Machine-learning estimates, not calculations

With ML-predicted r2SCAN+rVV10, we obtain for Si(100) on BaWO4(001) a work of separation per unit area of 0.82 J/m². Calculations on V2AlC(10-10) on InTe(111) with ML-predicted r2SCAN+rVV10 yield a work of separation per unit area of 1.07 J/m². With ML-predicted r2SCAN+rVV10, we obtain for Cmc21 Ge2ON2(100) on Pnma BeAl2O4(101) a work of separation per unit area of 2.92 J/m². With ML-predicted r2SCAN+rVV10, we obtain for Dy(0001) on HgIn(10-14) a work of separation per unit area of 2.35 J/m².